Estimates, from a fitted model

ML-estimated band-gap energy [eV]:
orthorhombic Ca1 Ni2 O3 (Pmmn) is 2.7
Ag7 S6 Sb1 is 1.1
ZnP0.4I1.6O6 (P21) is 4.0
RbPb0.8Sn0.2I3 is 1.6
K2.5Na0.5As is 0.9
Ba2Mn0.95Cu0.05H1.86Se2O2 is 2.2
BaSr5Te6 is 3.3
cubic Bi1 Cl6 K1 Rb2 (Fm-3m) is 3.2
NdYO3 is 5.4
CoBiO2I is 2.1
Br3 Hg4 Sb2 is 1.5
LaS2H is 3.2
Ba3 Ga2 O5 Te1 is 2.1
Pr2 S4 Sn1 is 1.7
Be1 S2 Sr1 is 3.9
I1 N1 O2 Si2 is 5.1
Ge2 Hg1 Na2 S6 is 2.7
YbPH9C3Br3 is 2.5
orthorhombic NaCa0.3Sr0.7IO4 (Pnma) is 4.2
TlY0.7La0.3Se2 is 1.6
F1 Fe1 Li1 Se1 is 2.1
Au2 K5 La1 P2 S10 is 2.6
CuPd3InS5 is 1.0
V0.9Fe0.1PO4 is 2.2
Br1 Cd6 P1 S5 is 2.1
Cd1 Na2 S8 Si3 is 3.5
Cs3 I5 Zn2 is 4.3
B6 S51 Sn16 Sr10 is 2.5
Rh6 S13 Ti1 Zr1 is 0.76
Zn7.99Cd0.01B5ClN10 is 3.2
ZnCd7Te8 is 1.6
H9 Mn1 Sr1 is 2.7